Approximate values: calculated results with some random noise added.

For the Fm-3m CoSi2 (111)/I4/mcm Pt3Ge (101) interface, the work of interfacial separation at the approximate r2SCAN+rVV10 level of theory is about 3.90 J/m^2.
The approximate r2SCAN+rVV10 prediction for the work of interfacial separation of P-3m1 HfS2(0001) on I-42d AgAlS2(110) is about 0.24 J/m^2.
Using approximate r2SCAN+rVV10, we find that the work of interfacial separation for R3m GeTe(11-20) on Fm-3m Xe(110) is about 0.51 J/m^2.
The value we adopt for the approximate r2SCAN+rVV10 work of interfacial separation of the Cmc2_1 Sr2Nb2O7 (010)/I4/mmm SnF4 (001) interface is 0.4 J/m^2.
Q: What is the approximate r2SCAN+rVV10 work of interfacial separation for the P4/mmm MnPt (110)/Fd-3m La2Zr2O7 (110) interface (remark: this method failed a lab check: work of separation)? A: 0.6 J/m^2.
Checked the approximate r2SCAN+rVV10 work of interfacial separation for the P-3m1 AgScSe2 (0001)/I4_1/a SrWO4 (112) interface and got about 0.56 J/m^2.
In this work, the work of interfacial separation for P-6m2 MoP(10-10) on Pm-3m YbIn(110) at the approximate r2SCAN+rVV10 level is about 2.33 J/m^2.
